Estimated by a model fitted to DFT

SiC in F-43m, #216, vacancy-mediated iron diffusion on the carbon sublattice, 3C, q = +2 | surrogate r2SCAN | migration barrier: 6.31 eV
GeO2 in P3121, #152, Fe(i) diffusion, α-quartz, q = 0 | ML-estimated r2SCAN | migration barrier: 0.39 eV
BN in F-43m, Zn on B's site next to interstitial Cu | estimated HSE06 | Eb for Zn(B)′ + Cu(i)^{•} → (Zn(B)–Cu(i))^{×} (positive = bound): 1.31 eV
β-Si3N4 in P63/m, #176, silicon-site vacancy adjacent to substitutional silver on the silicon site (V(Si)–Ag(Si)) | estimated HSE06 (remark: shallow levels aren't counted) | trap level Et − Ev (−5/−6): 3.8 eV
GaP, substitutional bromine on the phosphorus site adjacent to substitutional barium on the gallium site (Br(P)–Ba(Ga)) | estimated HSE06 (remark: shallow levels aren't counted) | trap level Et − Ev (0/−1): 1.93 eV
ZnTe, vanadium at an interstitial site adjacent to nickel at an interstitial site | surrogate HSE06 (remark: shallow levels aren't counted) | trap level Et − Ev (+3/+2): 0.05 eV
tungstenite (WS2) in P63/mmc, #194, substitutional chlorine on the sulfur site adjacent to substitutional beryllium on the tungsten site (Cl(S)–Be(W)) | surrogate HSE06 | Eb for neutral pair from neutral constituents (positive = bound): 2.3 eV
Sc2O3 in Ia-3, vanadium migration by the interstitial mechanism, bixbyite, charge +2 | ML-predicted HSE06 | migration barrier: 2.28 eV
2H-MoS2 in P63/mmc, #194, substitutional fluorine on the sulfur site adjacent to substitutional copper on the molybdenum site (F(S)–Cu(Mo)) | surrogate HSE06 | Eb for Fermi level at the conduction band minimum (positive = bound): 1.33 eV
GaSb in F-43m, Zr migration by the interstitial mechanism, zinc-blende, charge +1 | surrogate HSE06 | migration barrier: 1.79 eV
AlN, substitutional germanium on the aluminum site adjacent to substitutional arsenic on the aluminum site (Ge(Al)–As(Al)) | ML-predicted HSE06 | Eb for As(Al)^{×} + Ge(Al)′ → (As(Al)–Ge(Al))′ (positive = bound): 0.93 eV
Cu2O in Pn-3m, Lu on Cu's site next to Ta on Cu's site | estimated HSE06 (remark: shallow levels aren't counted) | trap level Et − Ev (+3/+2): 0.35 eV
alpha-quartz SiO2, substitutional tin on the silicon site adjacent to substitutional tin on the silicon site (Sn(Si)–Sn(Si)) | ML-estimated HSE06 (remark: shallow levels aren't counted) | trap level Et − Ev (+1/0): 0.06 eV
ZrSiO4 in I41/amd, Ga migration by the interstitial mechanism, zircon-type, charge +3 | ML-estimated HSE06 | migration barrier: 0.31 eV
AlAs, vacancy-mediated cadmium diffusion on the aluminum sublattice, q = -4 | ML-predicted r2SCAN | migration barrier: 1.9 eV
m-ZrO2, oxygen interstitial adjacent to substitutional scandium on the zirconium site (O(i)–Sc(Zr)) | surrogate HSE06 | Eb for neutral pair from neutral constituents (positive = bound): 0.9 eV
Ir in Fm-3m, In migration by the vacancy mechanism, fcc, on Ir's site, paired with a vacancy of Ir | ML-r2SCAN | migration barrier: 2.69 eV
CuAu-I ordered GaInAs2 in P-4m2, #115, substitutional nickel on the indium site adjacent to substitutional iron on the indium site (Ni(In)–Fe(In)), long-range-ordered alloy | ML-HSE06 | Eb for Fe(In)′ + Ni(In)′ → (Fe(In)–Ni(In))′′ (positive = bound): -0.27 eV
wurtzite GaN in P63mc, Mo on Ga's site next to a vacancy of Ga | ML-HSE06 | Eb for Mo(Ga)^{•} + V(Ga)′′′ → (Mo(Ga)–V(Ga))′′ (positive = bound): 1.98 eV
monoclinic HfO2 in P21/c, #14, lithium at an interstitial site adjacent to substitutional yttrium on the hafnium site (Li(i)–Y(Hf)) | estimated HSE06 | Eb for Y(Hf)′ + Li(i)^{×} → (Y(Hf)–Li(i))′ (positive = bound): 0.17 eV
alpha-SnO in P4/nmm, Be on Sn's site next to Ta on Sn's site | surrogate HSE06 | Eb for Be(Sn)′ + Ta(Sn)^{•} → (Be(Sn)–Ta(Sn))^{×} (positive = bound): 0.39 eV
A-La2O3, substitutional strontium on the lanthanum site adjacent to substitutional silicon on the oxygen site (Sr(La)–Si(O)) | estimated HSE06 (remark: shallow levels aren't counted) | trap depth Ec − Et (−2/−3): 1.35 eV
Si, copper at an interstitial site adjacent to chromium at an interstitial site (Cu(i)–Cr(i)) | ML-HSE06 (remark: shallow levels aren't counted) | trap level Et − Ev (+2/+1): 0.35 eV
tetragonal SrTiO3 in I4/mcm, Mg on Ti's site next to Ta on Sr's site | ML-estimated HSE06 | Eb for neutral pair from neutral constituents (positive = bound): 5.38 eV